Machine-learning estimates, not calculations

At the ML-predicted r²SCAN+rVV10 level, Nb3Sn(110)/ScNiSb(110) (remark: this method failed a lab check: work of separation) shows a work of separation of 3.1 J/m². According to ML-predicted r²SCAN+rVV10, MoP(10-11)/Mo(110) has a work of separation of 4.7 J/m². At the ML-predicted r²SCAN+rVV10 level, the Cr(110)/ZnWO4(010) interface (remark: this method failed a lab check: a work of adhesion's change between two substrates) shows a work of separation of 1.9 J/m². At the ML-predicted r²SCAN+rVV10 level, PdCu3(110)/Sb(0001) shows a work of separation of 1.8 J/m². At the ML-predicted r²SCAN+rVV10 level, P(010)/HfSiO4(101) shows a work of separation of 0.6 J/m². At the ML-predicted r²SCAN+rVV10 level, I-4 ZnIn2Se4(100) on P-4m2 Ga2AsP(001) [zincblende (100)] shows a work of separation of 0.8 J/m². According to ML-predicted r²SCAN+rVV10, Cu3Au(100)/Dy(0001) has a work of separation of 3.2 J/m². At the ML-predicted r²SCAN+rVV10 level, TaN(10-10) (P-6m2)/Ga(111) shows a work of separation of 1.5 J/m². According to ML-predicted r²SCAN+rVV10, Co2Al9(001)/TmOI(001) (remark: this method failed a lab check: work of separation) has a work of separation of 0.5 J/m². At the ML-predicted r²SCAN+rVV10 level, Pnnm In4Te3(010) on P-4m2 InGaSb2(100) [zincblende (110)] shows a work of separation of 0.4 J/m². According to ML-predicted r²SCAN+rVV10, F-43m ZnSe(110) on P-4m2 InGaP2(112) [zincblende (110)] has a work of separation of 1.4 J/m². According to ML-predicted r²SCAN+rVV10, Mo(110)/LaTe(100) has a work of separation of 2 J/m².